Surrogate-model predictions

Task: estimate the ML-predicted r2SCAN+rVV10 result for WC(11-20)/LaInO$_{3}$(110) (remark: this method failed a lab check: work of separation).
Answer: separation work 2.8 J m⁻²

Task: estimate the ML-predicted r2SCAN+rVV10 result for Ni$_{2}$In$_{3}$(10-10)/CoAl(110).
Answer: separation work 2.69 J m⁻²